Estimates, from a fitted model

Columns: ML-estimated bulk modulus [gigapascals]; ML-estimated shear modulus G [GPa]; ML-estimated linear thermal expansion coefficient [10⁻⁶/K]
Cr2GeO4 133 70 8.4
Al1 C4 Cu6 Si1 135 60 11.4
Ni6Co 188 86 12.8
Ga₁.₈Bi₀.₂O₃ 172 68 7.7
Cd1 Ho1 Tm4 51 28.3 12.1
Al2 Lu1 O4 196 110 7.4
K2BaZn(PO4)2 57 32.0 18.7
As1 Cr2 P4 Tm1 120 78 10.6
PrNi2B2N 185 81 9.6
chromium selenide bromide 19.3 16.7 18.2
Eu2 O7 W2 118 59 9.9
Ir7 Zr8 189 57 7.4
Ga1 Hf2 N1 [P6₃/mmc, no. 194] 194 105 7.8
Cd6 Ge1 S8 51 20.0 9.2
Ca₀.₂Yb₀.₃Co₃.₈Sb₁₂ 91 55 11.1
Ge₀.₁₆Sn₀.₈₄Te 36.0 18.3 18.4
Ga6 P1 59 35.9 14.8
Ca1 Tl2 [Imma, no. 74] 36.4 17.8 23.8
Ge2 Mg1 S6 Sr1 [P2₁/m, no. 11] 38.7 20.8 11.9
Ag2 Cu1 F4 [P2₁/c, no. 14] 57 14.4 16.3
Ho2Tm2BiI3O15 95 39.4 13.0
C1 Ho2 N6 Zr4 209 151 7.4
NdMnAsO0.96F0.04 75 38.9 12.6
Zr₀.₈Yb₀.₂Ni₀.₆₈Si₃.₁₃ 139 89 9.6
Al1 B1 137 84 12.0
Ca1 F12 Hf1 Yb2 65 36.8 11.8
Al0.8Co6.32Cu0.66W0.22 181 80 11.6
O4 Sc1 Te1 127 66 7.3
Fe2Pd2O7 [Fd-3m] 200 80 7.0
EuMnGe3 65 46.3 15.9
Ba1 Co2 O1 Se2 51 25.7 14.2
Co1 P1 Rh1 216 84 11.0